Learned estimates of DFT results for real and hypothetical materials (not calculations)

According to ML-DFT-r2SCAN, AlGa2Co3 (space group P-3m1) has a spin polarisation of current of 16 %. At the ML-r2SCAN+rVV10 level, EuYScSe4 (space group P2/m) shows a spin polarisation of current of 91 %. At the ML-DFT-r2SCAN level, Ba2Pd3Cu3 (space group Immm) shows a spin polarisation of current of 7 %. At the ML-DFT-r2SCAN level, Ni32Co7Zr3Y3 (space group P6_3mc) shows a spin polarisation of current of 54 %. At the ML-DFT-r2SCAN level, Ru5ZrSc2 (space group I4/mmm) shows a spin polarisation of current of 3 %. At the ML-DFT-r2SCAN level, Pt4Fe3 (space group Immm) shows a spin polarisation of current of 55 %. At the ML-DFT-r2SCAN level, Sn2InCu2 (space group C2/c) shows a spin polarisation of current of 15 %. At the ML-DFT-r2SCAN level, NbV4Hf (space group P-3m1) shows a spin polarisation of current of 4 %. According to ML-DFT-r2SCAN, RuFe15Nb8 (space group R-3m) has a spin polarisation of current of 1 %. At the ML-DFT-r2SCAN level, NiGe3Au4 (space group I4/mmm) shows a spin polarisation of current of 18 %. According to ML-DFT-r2SCAN, SnNi2Ca5 (space group I4/mcm) has a spin polarisation of current of -2 %. At the ML-DFT-r2SCAN level, Ga4W3FeCa2 (space group P-4m2) shows a spin polarisation of current of -2 %. At the ML-DFT-r2SCAN level, Ru3Fe2Cr30Al2Mn3 (space group P4/mmm) shows a spin polarisation of current of 3 %. According to ML-DFT-r2SCAN, NiGaHf10Sb6 (space group R-3m) has a spin polarisation of current of 4 %. At the ML-DFT-r2SCAN level, Ga12Ir12Ba7 (space group R-3m) shows a spin polarisation of current of 6 %. At the ML-DFT-r2SCAN level, GaPt2Ni5 (space group I4/mmm) shows a spin polarisation of current of 43 %.